{"formula": "tetragonal Au₂GeMgS₄", "sg": "No. 121", "case": "Mg_S defect", "xc": "ML-r2SCAN+rVV10 with HSE06 band edges", "remark": "further charges may be stable", "(+1/0) thermodynamic transition level above the valence band edge [eV]": 0.7}
{"formula": "orthorhombic O₁₂P₂WZr₂", "case": "N_O defect", "xc": "ML-r2SCAN with HSE06 band edges", "remark": "further charges may be stable", "(+1/0) thermodynamic transition level above the valence band edge [eV]": 1.2}
{"formula": "trigonal CaO₆Sb₂", "sg": "No. 162", "case": "Tm_Ca defect", "xc": "ML-HSE06", "remark": "further charges may be stable; 4f levels left out", "(+1/0) thermodynamic transition level above the valence band edge [eV]": 4.7}
{"formula": "orthorhombic Be₄MgTe₅", "sg": "No. 36", "case": "Fe_Mg defect", "xc": "ML-HSE06", "remark": "further charges may be stable", "(+1/0) thermodynamic transition level above the valence band edge [eV]": 0.0}
{"formula": "rhombohedral ordered InAs₀.₅P₀.₅", "sg": "No. 160", "case": "Se_P defect", "xc": "ML-DD-RSH-CAM", "remark": "further charges may be stable", "(+1/0) thermodynamic transition level above the valence band edge [eV]": 0.9}
{"formula": "BeB2", "sg": "F-43m", "case": "B vacancy", "xc": "ML-r2SCAN with HSE06 band edges", "remark": "further charges may be stable", "(+1/0) thermodynamic transition level above the valence band edge [eV]": 0.8}
{"formula": "hexagonal Al₄C₄Si", "case": "vanadium dopant on an Al site", "xc": "ML-r2SCAN with HSE06 band edges", "remark": "further charges may be stable", "(+1/0) thermodynamic transition level above the valence band edge [eV]": 1.2}
{"formula": "monoclinic AsBiIr₂Ti₂", "sg": "No. 6", "case": "C_As defect", "xc": "ML-HSE06", "remark": "further charges may be stable", "(+1/0) thermodynamic transition level above the valence band edge [eV]": 0.2}
{"formula": "rhombohedral CuO₂Rh", "sg": "No. 166", "case": "Tiᵢ defect", "xc": "ML-DD-RSH-CAM", "remark": "further charges may be stable", "(+1/0) thermodynamic transition level above the valence band edge [eV]": 2.2}
{"formula": "tetragonal AgAsGa₂Se₂", "sg": "No. 119", "case": "Si_Ga defect", "xc": "ML-DD-RSH-CAM", "remark": "further charges may be stable", "(+1/0) thermodynamic transition level above the valence band edge [eV]": 1.2}
{"formula": "monoclinic Mo₄O₁₅Y₂", "sg": "No. 14", "case": "Fe_Mo defect", "xc": "ML-DD-RSH-CAM", "remark": "further charges may be stable", "(+1/0) thermodynamic transition level above the valence band edge [eV]": 2.1}
{"formula": "orthorhombic LaO₉Ta₃", "sg": "No. 62", "case": "Zr_La defect", "xc": "ML-HSE06", "remark": "further charges may be stable", "(+1/0) thermodynamic transition level above the valence band edge [eV]": 4.0}
{"formula": "orthorhombic AsBaPSn", "sg": "No. 24", "case": "Sb_Sn defect", "xc": "ML-HSE06", "remark": "further charges may be stable", "(+1/0) thermodynamic transition level above the valence band edge [eV]": 0.9}
{"formula": "monoclinic As₃Be₂PSn₂", "sg": "No. 5", "case": "Gd_Sn defect", "xc": "ML-DD-RSH-CAM", "remark": "further charges may be stable; 4f levels left out", "(+1/0) thermodynamic transition level above the valence band edge [eV]": 0.0}
{"formula": "monoclinic Ba₂CaO₅Sr₂", "sg": "No. 12", "case": "V_O defect", "xc": "ML-DD-RSH-CAM", "remark": "further charges may be stable", "(+1/0) thermodynamic transition level above the valence band edge [eV]": 4.8}
{"formula": "monoclinic FrGdMo₂O₈", "sg": "No. 13", "case": "vanadium dopant on a Gd site", "xc": "ML-HSE06", "remark": "further charges may be stable", "(+1/0) thermodynamic transition level above the valence band edge [eV]": 2.4}
{"formula": "MoO3", "sg": "P-1", "case": "O vacancy", "xc": "ML-DD-RSH-CAM", "remark": "further charges may be stable", "(+1/0) thermodynamic transition level above the valence band edge [eV]": 3.7}
{"formula": "monoclinic GeHf₆O₄₇Pb₁₅Ti₉", "sg": "No. 12", "case": "Hf_Ti defect", "xc": "ML-r2SCAN with HSE06 band edges", "remark": "further charges may be stable", "(+1/0) thermodynamic transition level above the valence band edge [eV]": 0.2}
{"formula": "tetragonal GaNaSSnTe₂", "sg": "No. 85", "case": "Ga_Sn defect", "xc": "ML-DD-RSH-CAM", "remark": "further charges may be stable", "(+1/0) thermodynamic transition level above the valence band edge [eV]": 0.7}
{"formula": "cubic BiCa₃N", "sg": "No. 221", "case": "La_Ca defect", "xc": "ML-r2SCAN with HSE06 band edges", "remark": "further charges may be stable", "(+1/0) thermodynamic transition level above the valence band edge [eV]": 1.0}
{"formula": "β-O₃Te", "case": "N_O defect", "xc": "ML-r2SCAN with HSE06 band edges", "remark": "further charges may be stable", "(+1/0) thermodynamic transition level above the valence band edge [eV]": 1.4}
{"formula": "orthorhombic Ga₂Ru", "sg": "No. 70", "case": "Sc_Ga defect", "xc": "ML-DD-RSH-CAM", "remark": "further charges may be stable", "(+1/0) thermodynamic transition level above the valence band edge [eV]": 0.0}
{"formula": "orthorhombic Al₅Ga₈In₅Sb₁₈", "sg": "No. 26", "case": "Si_Ga defect", "xc": "ML-HSE06", "remark": "further charges may be stable", "(+1/0) thermodynamic transition level above the valence band edge [eV]": 0.9}
{"formula": "trigonal Ca₁₅Cd₄F₉O₃₇V₉", "sg": "No. 143", "case": "F_O defect", "xc": "ML-DD-RSH-CAM", "remark": "further charges may be stable", "(+1/0) thermodynamic transition level above the valence band edge [eV]": 3.3}